Estimates, from a fitted model

# ML-estimated band gap E_g [eV]; ML-estimated thermal conductivity [W/(m K)]; ML-estimated modulus of compression [gigapascals]
Cu2PdGeS4 = 1.44, 3.18, 82
Yb2ReO5 = 1.57, 3.98, 170
W2NiTa2O10 = 1.86, 4.29, 220
Y0.8Fe0.2MnO3 = 1.38, 2.89, 168
CsPbBr2.82Cl0.18 = 2.38, 0.250, 15.5
Au0.85Al0.15N [F-43m] = 1.17, 4.90, 103
Dy0.5Nd0.5VO4 = 3.53, 6.0, 121
BaAgBrO = 2.88, 1.29, 38.6
Cs5C3O5F = 4.61, 0.68, 22.0
Be2CsB3O7 = 7.59, 3.71, 50.1
LiZn2InSe1.2Te2.8 [F-43m] = 1.96, 2.37, 40.9
Tl2Cd0.1Zn0.9GeTe4 = 0.77, 0.501, 23.0
ScPrSe3 = 1.28, 1.23, 70
ZnTbRbSe3 = 2.46, 1.13, 28.9
LaCsP4S12 = 3.14, 1.07, 18.6
Nd2H16S3O20 = 7.12, 1.15, 35.9
Fe1.2Ga0.8O3 = 2.13, 8.4, 191
K3Sn7In3Se20 = 1.79, 0.78, 20.7
SiCo0.46Ni0.54O3 = 4.00, 4.82, 134
Cl2Cd2O7 = 6.07, 1.64, 36.2
Ag2CuTaSe4 [P-42m] = 2.21, 1.50, 24.6
Pr0.8Tb1.2Ir2O7 = 0.13, 3.32, 186
Al0.64NRh0.36 = 2.01, 20.5, 234
GeO4Rb2Sr = 4.73, 1.46, 53
Sr3.92Ca0.08Pb3O10 = 1.95, 1.34, 118
Al2YS4 = 3.23, 2.25, 61
Zn0.18Co0.82S = 1.03, 4.22, 92
Al0.13Ga1.87O3 = 5.07, 7.6, 186
EuV6O8 [P-1] = 0.15, 4.60, 174
Ru0.62Ir0.38Se2 = 0.75, 5.6, 148
HfCaO2 = 1.25, 6.6, 167
Cs3PSe3O13 = 4.75, 0.99, 24.5